Estimates only: a machine-learned model predicted what each named method would give, and no value below is a calculation or measurement. Some random noise has been added.

For the pair binding energy (energy of the isolated neutral defects minus that of the neutral pair) of the nearest-neighbour configuration of Ca substituting for Si and the Si monovacancy in SiGe, estimated HSE06 yields 2.6 eV.
The estimated r2SCAN+rVV10 number for the relaxed work of separation (impurity left on the energetically preferred surface) of the Sb(0001)/B-ended aluminium diboride-type ScB2(11-21) interface after the addition of 11.5 atoms/nm² of N (remark: this method has passed no lab check, and failed one on pairs that react) is 0.51 J/m².
For reference, the estimated HSE06 total vacancy-dopant binding energy for a single Sn4V defect in Si (Fd-3m) (remark: all defects neutral) is 3.02 eV.
According to estimated r2SCAN+rVV10, the relaxed separation energy per unit area for a layer of V(110) on a substrate of Zr-ended Zr2SnC(0001) (211 MAX structure) with Al at a coverage of 0.38 ML sandwiched between them (remark: this method has passed no lab check, and failed one on pairs that react) equals 3.1 J/m2.
Within the estimated r2SCAN approximation, the dopant segregation energy (positive if the dopant prefers the semiconductor interior to every interface site) for an interstitial F atom at the interface that Si(001) forms with amorphous In0.9P0.1O1.6 (remark: an idealized interface; a learned potential made the glass) takes the value -2.5 eV.
According to estimated r2SCAN, the dopant segregation energy (positive if the dopant prefers the semiconductor interior to every interface site) for the Ta5Si3 (relaxed from COD 1528331)/Ge(001) heterointerface hosting Sn on a host lattice site (remark: an idealized interface) equals about -0.2 eV.
With exchange and correlation described by estimated HSE06, the defect-pair binding energy for the 1NN complex of Mo occupying one Si site with Fe at a site normally held by Si in 4H-SiC (remark: all defects neutral) is 1.13 eV.
Our estimated HSE06 estimate of the pair binding strength (energy by which the neutral pair lies below its separate neutral constituents) for the Co-on-Si substitution immediately neighbouring interstitial Hf in silicon is about 2.71 eV.
The value we adopt for the estimated HSE06 binding energy (separated minus paired, all defects neutral) of the 1NN complex of substitutional Pt on the Mo site with Zr occupying one Mo site in monolayer MoS2 is 0.8 eV.
Result for interstitial Hf at the buried interface of NiSi2-covered Si(110) (remark: an idealized interface), estimated r2SCAN level, interface segregation energy (lowest-energy interface site minus semiconductor bulk site): about -2.60 eV.
The estimated HSE06 value of the pair binding energy (neutral charge states, negative if unbound) for substitutional Br on the O site directly beside F on the O sublattice in β-Ga2O3 is -0.78 eV.
Result for the Zr interstitial at the SiGe(110) face beneath a layer of Sc3Si5 (remark: an idealized interface), estimated r2SCAN level, interface segregation energy (lowest-energy interface site minus semiconductor bulk site): -2.47 eV.
Checked the estimated HSE06 binding energy (cost of moving the two defects far apart, all species neutral) for LaAlO3 (R-3c) with one Zn atom in place of a host Al atom sitting right next to Pt substituting for Al and got 1.1 eV.
For interstitial Pt trapped by a monovacancy with four Zn substituted in its first shell in germanium, we find the estimated HSE06 interstitial detachment energy (cost of moving the added interstitial far from the cluster, all species neutral) to be 2.3 eV.
With the estimated r2SCAN+rVV10 functional, the relaxed work of adhesion for Ag(001)/MoO2(100) (tugarinovite structure) with H at a dose of 1.0e15 cm^-2 between film and substrate (remark: this method has passed no lab check, and failed one on pairs that react) works out to 1.3 J/m2.
